Surrogate-model predictions

surrogate r2SCAN+rVV10 predicts that gold (111)/palladium silicide (10−11) (remark: this method has passed no lab check, and failed one on pairs that react) has a work of separation of 2.3 J/m².
surrogate r2SCAN+rVV10 predicts that α-Ga (100) on a cubic barium sulfide (100) substrate (remark: this method failed a lab check: work of separation) has a work of separation of 0.6 J/m².
surrogate r2SCAN+rVV10 predicts that Cu(001) on CaTiO3(100) (orthorhombic perovskite structure) (remark: this method failed a lab check: a work of adhesion's change between two substrates) has a work of separation of 1 J/m².
surrogate r2SCAN+rVV10 gives Al3Sc(111) on HfSi2(101) (C49 structure) (remark: this method has passed no lab check, and failed one on pairs that react) a work of separation of 2.3 J/m².
surrogate r2SCAN+rVV10 gives P63/mmc V2GaC(10-10) on Im-3m Mo(110) a work of separation of 2.9 J/m².
surrogate r2SCAN+rVV10 predicts that cubic Pd3Sn (100) on a cubic magnesium sulfide (100) substrate (remark: this method failed a lab check: work of separation) has a work of separation of 1.4 J/m².
surrogate r2SCAN+rVV10 gives monoclinic Pd7Se2 (001) on a face-centered cubic silver (100) substrate a work of separation of 2.1 J/m².
surrogate r2SCAN+rVV10 predicts that Al3Sc (111)/lithium metasilicate (100) (remark: this method failed a lab check: a work of adhesion's change between two substrates) has a work of separation of 0.7 J/m².
surrogate r2SCAN+rVV10 gives trigonal calcium iodide (0001) on an orthorhombic potassium sulfate (001) substrate a work of separation of 0.2 J/m².
surrogate r2SCAN+rVV10 predicts that titanium nitride (001)/tungsten dioxide (111) (remark: this method has passed no lab check, and failed one on pairs that react) has a work of separation of 1.7 J/m².
surrogate r2SCAN+rVV10 predicts that orthorhombic silicon disulfide (100) on a cubic zinc sulfide (110) substrate has a work of separation of 0.2 J/m².
surrogate r2SCAN+rVV10 predicts that rhombohedral gallium oxide (01-12) on a hexagonal cadmium selenide (11-20) substrate has a work of separation of 0.8 J/m².
surrogate r2SCAN+rVV10 gives cubic lanthanum aluminate (110) on an orthorhombic perovskite gadolinium orthogallate (001) substrate a work of separation of 3.6 J/m².